CaZnRuGe2 (I-4m2) / ML-HSE06 / predicted E_gap 0.00 eV
triclinic La2AgInS5 (P1) / ML-DD-r2SCANH with spin-orbit coupling / predicted E_gap 2.10 eV
monoclinic Sb2SSe2 (Pm) / ML-HSE06 / predicted E_gap 0.95 eV
cubic NiGa3 (Pm-3m) / ML-HSE06 / predicted E_gap 0.00 eV
tetragonal Li2Al3AsTe4 (I-4m2) / ML-HSE06 / predicted E_gap 2.28 eV
tetragonal KNaPrNbO5 (P4/nmm) / ML-GW (G0W0 from r2SCAN) (remark: 4f levels left out) / predicted E_gap 5.73 eV
monoclinic SrZrMoN4 (P2_1/m) / ML-HSE06 / predicted E_gap 2.71 eV
Ag2ScIn2TaS8 (P2221) / ML-HSE06 / predicted E_gap 1.52 eV
triclinic SnMo4Tc2Se8 (P-1) / ML-DD-RSH-CAM with spin-orbit coupling / predicted E_gap 0.90 eV
H29C22N13F2 (P1) / ML-HSE06 / predicted E_gap 4.44 eV
tetragonal YCuS2 (I-42d) / ML-DD-r2SCANH with spin-orbit coupling / predicted E_gap 2.66 eV
hexagonal BaCoTeSe (P6_3mc) / ML-HSE06 / predicted E_gap 1.84 eV
monoclinic Hf2H6C2NO3 (P2_1) / an ML model of an optimally tuned hybrid with spin-orbit coupling / predicted E_gap 6.00 eV
orthorhombic NH3BH3 (Pmn2_1) / ML-HSE06 / predicted E_gap 7.53 eV
cubic HCN4 (Pa-3) / ML-HSE06 / predicted E_gap 5.55 eV
orthorhombic Fr2LiIr(CP)6 (Fddd) / ML-HSE06 / predicted E_gap 2.65 eV
CeLu7Se8Cl8 (P21/m) / ML-DD-r2SCANH with spin-orbit coupling / predicted E_gap 3.32 eV
rhombohedral Cs3K3CaBr8 (R-3m) / ML-HSE06 / predicted E_gap 5.54 eV
monoclinic Sr6Bi2PS (P2_1/c) / ML-HSE06 / predicted E_gap 0.00 eV
langasite-type Ba3Ga3Si2TaO14 / ML-HSE06 / predicted E_gap 5.67 eV
(NH4)2PO3F (Pna21) / ML-HSE06 / predicted E_gap 6.98 eV
orthorhombic ScAl2N3 (Imm2) / ML-HSE06 / predicted E_gap 3.69 eV
trigonal Ta4C3SCl (P3m1) / ML-HSE06 / predicted E_gap 0.00 eV
monoclinic Li3Ni2SbO6 (C2/m) / ML-DD-r2SCANH with spin-orbit coupling / predicted E_gap 5.72 eV
triclinic C10H12AgF3K2O2 (P-1) / ML-HSE06 / predicted E_gap 5.08 eV
triclinic Ba4Cr2US9 (P-1) / ML-HSE06 / predicted E_gap 2.02 eV
monoclinic RbYCS4 (P2_1) / ML-HSE06 / predicted E_gap 3.31 eV
triclinic La3In5S12 (P-1) / ML-HSE06 / predicted E_gap 2.51 eV
trigonal Cs2KAmI6 (P-3) / ML-HSE06 / predicted E_gap 1.78 eV
rhombohedral NbRe2I6Cl18 (R-3) / ML-HSE06 / predicted E_gap 1.23 eV
tetragonal BaBi2Co2ThO8 (P4/mmm) / ML-HSE06 / predicted E_gap 1.62 eV
monoclinic KLiWS4 (P2_1/m) / ML-HSE06 / predicted E_gap 2.61 eV